ordered Cs0.5Rb0.5AgCl2 (R3) by ML-HSE06 => ion-clamped dielectric constant 2.86